# Learned estimates of DFT results

| compound | space group | system | functional | remark | ionisation energy [eV] |
|---|---|---|---|---|---|
| (201) monoclinic ordered Tm₂Se₀.₅S₂.₅ surface | C2/m | from the bulk band edges | ML-HSE06 hybrid DFT | 4f levels left out | 6.70 |
| (101̄0) hexagonal Rb₃Mo₂Cl₉ surface | P6₃/mmc | from the bulk band edges | ML-HSE06 hybrid DFT | - | 6.03 |
| (101̄1) rhombohedral HoBiTe₃ surface | R3m | from the bulk band edges | ML-r2SCAN+rVV10 | 4f levels left out | 5.26 |
| (100) tetragonal GeO₂ surface | P4₁2₁2 | from the bulk band edges | ML-HSE06 hybrid DFT | - | 9.92 |
| (11̄0) triclinic AuCrF₇ surface | P1 | from the bulk band edges | ML-r2SCAN+U+rVV10 | - | 9.18 |
| (111) monoclinic Mg₂CdTe₃ surface | Cc | from the bulk band edges | ML-HSE06 hybrid DFT | - | 6.17 |
| CoSb2O4 | P42/mbc | (210) surface, from the bulk band edges | ML-HSE06 hybrid DFT | - | 6.22 |
| (110) triclinic Sr₈Zn₃Cd₄HgSe₁₆ surface | P1̄ | from the bulk band edges | ML-HSE06 hybrid DFT | - | 5.60 |
| CaAg2S2 | P-3m1 | (10-11) surface, from the bulk band edges | ML-r2SCAN meta-GGA | - | 4.90 |
| (221̄) monoclinic Na₃Co₂AlO₆ surface | C2/m | from the bulk band edges | ML-HSE06 hybrid DFT | - | 5.62 |
| (112̄0) trigonal ordered CaTe₀.₈Se₀.₂ surface | P3m1 | from the bulk band edges | ML-r2SCAN+rVV10 | - | 5.07 |
| (0001) rhombohedral Sr₃(PO₄)₂ surface | R3̄m | from the bulk band edges | ML-r2SCAN meta-GGA | - | 4.62 |
| (010) triclinic Ca₄ZnO₅ surface | P1̄ | from the bulk band edges | ML-r2SCAN meta-GGA | - | 4.48 |
| (100) orthorhombic V₃Cr₄Ni₃P₃O₂₄ surface | Cmc2₁ | from the bulk band edges | ML-r2SCAN+U | - | 6.62 |
| (011̄11) rhombohedral Cl₂O₃ surface | R3̄m | from the bulk band edges | ML-r2SCAN+rVV10 | - | 7.38 |
| (100) cubic Cs₃Co(ClO₂)₆ surface | Fm3̄ | from the bulk band edges | ML-r2SCAN+U | - | 6.17 |